Machine-learning estimates for known or invented materials (not calculations):

With ML-r²SCAN+rVV10, we obtain for hexagonal WB2(0001) on tetragonal BaS3(101) a shortest distance across of 2.32 Å. With ML-r2SCAN, we obtain for HfZrMoPt intermetallic (P4mm, tetragonal) an absorption of a small sphere in water (400 to 700 nm) of 12.1 μm²/μm³. Calculations on O12Sb2W3 (R32, rhombohedral) with ML-r²SCAN+U+rVV10 and HSE06 yield an ionic permittivity of 9.5. With ML-r2SCAN, we obtain for CuLi2S4Se (I-4, tetragonal) a reflectance (450 nm) of 24.2 %.